# Approximate values from a learned model for real and hypothetical materials (not simulated directly)

At the ML-r2SCAN level, a (01-13) slab of Li4CoFeS4 (lithium cobalt iron sulfide) [P3m1, trigonal] shows a r²SCAN adsorption energy of S of -0.23 eV.
According to an ML model of the study of adsorption in HSE06 (starting from r²SCAN's structures), the (0001) surface of Dy2NH2 [P-3m1] has an OH adsorption energy (HSE06) of -1.97 eV.
At the ML model of the study of adsorption in HSE06 (starting from r²SCAN's structures) level, a (100) slab of In3AlP4 (indium aluminum phosphide) [P-43m, cubic] shows a ΔE_O* (HSE06) of 0.33 eV.
At the ML model of the study of adsorption in HSE06+D4 (starting from r²SCAN's structures) level, a (001) slab of intermetallic Pd2Mg3Ag2 [I4mm, tetragonal] shows a CH3 adsorption energy (HSE06+D4) of 0.80 eV.
According to an ML model of the study of adsorption in HSE06 (starting from r²SCAN's structures), a (111) slab of ZnGeTe3O8 [C2, monoclinic] has an OH adsorption energy (HSE06) of 1.45 eV.
At the ML model of the study of adsorption in HSE06 (starting from r²SCAN's structures) level, a (212) slab of intermetallic Sn3Ni4Ga [P4/mmm, tetragonal] shows a CO adsorption energy (HSE06) of -1.55 eV.
According to an ML model of the study of adsorption in HSE06 (starting from r²SCAN's structures), a (10-10) slab of CsSr4YBAs5 [P3, trigonal] has a ΔE_S* (HSE06) of -1.55 eV.
At the ML model of the study of adsorption in HSE06+D4 (starting from r²SCAN's structures) level, a (001) slab of NaPuW2O8 (sodium plutonium tungsten oxide) [I-4, tetragonal] shows an OH adsorption energy (HSE06+D4) of 0.56 eV.